# Predictions of a model fitted to DFT for possibly hypothetical materials (not simulated directly)

ML-r²SCAN+rVV10 run on R-3 MgPSe3(0001) on R-3m Sb2Te3(0001) (remark: this method failed a lab check) finished: work of separation = 0.2 J/m²
ML-r2SCAN run on Zr (P63/mmc), dilute Mn impurity finished: heat of solution from its element = 0.4 eV
ML-r2SCAN run on intermetallic YScPdAu (Amm2), (102) slab finished: surface energy = 1.2 J/m2
ML-HSE06 run on Ge43As20Sb37 glass (remark: a learned potential made the glass) finished: estimated gap without tail states = 1.3 eV
ML-r²SCAN+rVV10 with HSE06 band edges run on Au(001)–Si-terminated La2SiO5(010) (X1 oxyorthosilicate type) interface finished: electron barrier = 3.0 eV
ML-r2SCAN run on hafnium mercury carbide Hf6Hg4C5 (P-3m1) finished: formation energy = -0.8 eV/atom
ML-r²SCAN+rVV10 with HSE06 band edges run on Ge1 Sc2 Te4 (C2/m), aluminum substituting for scandium (Al_Sc) (remark: further charges may be stable) finished: transition level above valence band (+1/0) = 0.0 eV
ML-r²SCAN with HSE06 band edges run on BaZnAsF (P4/nmm), Cr on Zn's site (remark: further charges may be stable) finished: transition level above valence band (0/-1) = 0.7 eV